## YZn6Te8 [R-3], Te and Y on each other's sites, charge: 0
ML-r²SCAN+rVV10 results
defect formation energy E_form of a closely spaced antisite pair: 2.0 eV

## amorphous La51Si49 oxide
ML-r2SCAN results
remark: a learned potential made the glass
static k value: 14

## BiSc(BO3)2 [R-3], Zn on Sc's site, in the growth that favours it most
ML-r²SCAN with HSE06 band edges results
remark: further charges may be stable
formation energy with the Fermi level at midgap: -0.5 eV

## SrZrO₃/LaₓBi₁₋ₓLuO₃ (x = 0.5) (substrate: SrSnO₃(001))
an ML model of a dielectric-dependent hybrid+SOC results
remark: this method failed a lab check
CBO (second layer − the first layer): -0.6 eV

## monoclinic Tl₂Mg₂US₆ [C2/m], F substituting for S (F_S), growth conditions most conducive to defect formation
ML-r²SCAN with HSE06 band edges results
remark: further charges may be stable
formation energy with the Fermi level at midgap: 0.7 eV

## Bi₃Cu–ZrO₂ interface
ML-r2SCAN results
remark: a learned potential made the glass; this method failed a lab check
effective work function of the metal on the dielectric: 4.4 eV

## MgTaCuAu2SeS4 [P-42m]
ML-r2SCAN results
formation enthalpy: -0.7 eV/atom

## triclinic Zn₈Ge₄Bi₂PbO₂₁ [P-1]
ML-r²SCAN+rVV10 results
predicted band gap Eg: 2.1 eV

## Sn(100)/AlF₃(01−12) (rhombohedral trifluoride type) interface
ML-r²SCAN+rVV10 results
remark: this method failed a lab check
ideal work of separation: 0.3 J m⁻²

## tetragonal Li₂CdGeS₄ [I-4]
ML-r2SCAN results
formation enthalpy: -1.0 eV/atom

## RbLiTcCl6 [P-31c], (0001) surface
ML-r²SCAN+rVV10 results
specific surface energy: 0.2 J m⁻²

## Cmcm YSi(111) on Pca21 Bi2MoO6(110)
ML-r²SCAN+rVV10 with HSE06 band edges results
remark: this method failed a lab check
electron barrier height: 0.0 eV

## La(111) (Fm-3m) on a CaAgP(10-10) (P-62m) substrate
ML-r²SCAN+rVV10 with HSE06 band edges results
remark: this method failed a lab check
electron barrier height: -0.1 eV

## NbN(100)/monolayer ZrS₃ contact
ML-r²SCAN+rVV10 results
unrelaxed work of separation W_sep: 2.6 J m⁻²

## amorphous FeZrSi (atomic ratio Fe:Zr:Si = 42:41:17)
ML-r2SCAN results
remark: a learned potential made the glass; the modulus is about 15% above a fully relaxed glass's
Young's modulus of elasticity: 111 GPa

## MgPdF₆(01-12) (R-3)/HfO₂(011) (Pbca) interface
ML-r²SCAN+rVV10 results
remark: this method failed a lab check
ideal work of separation: 0.9 J m⁻²

## rhombohedral InSe [R3m], F substituting for Se (F_Se)
ML-HSE06 results
remark: further charges may be stable
E(−1/0) - E_VBM: 0.9 eV

## Fm-3m LiBr(100) on P3221 SiO2(10-10)
ML-r²SCAN+rVV10 with HSE06 band edges results
VBO (film − the substrate): 2.1 eV

## amorphous As36Se43Te21
ML-r²SCAN+D3 results
remark: a learned potential made the glass
energy of formation: 0.0 eV/atom

## MoTe₂(0001) (P6₃/mmc) on MgPSe₃(0001) (R-3)
ML-r²SCAN+rVV10 with HSE06 band edges results
VBO (film − the substrate): 1.5 eV

## In0.1875Al0.8125Sb/In0.25Al0.75Sb on InP0.5625Sb0.4375(001)
ML-HSE06+SOC results
remark: this method failed a lab check
CBO (second layer − the first layer): 0.0 eV

## I4/mcm Mo2B(001) on F-43m InP(110)
ML-r²SCAN+rVV10 with HSE06 band edges results
remark: this method failed a lab check
electron barrier height: 0.2 eV

## ZnS₁₋ₓTeₓ (x = 0.875)/InAs₁₋ₓPₓ (x = 0.25) (substrate: GaSb(001))
ML-HSE06+SOC results
remark: this method failed a lab check
VBO (first layer − the second layer): 0.0 eV

## amorphous GaSe₉
ML-r²SCAN with HSE06's shift results
remark: a learned potential made the glass; this method failed a lab check
predicted Tauc optical gap: 1.4 eV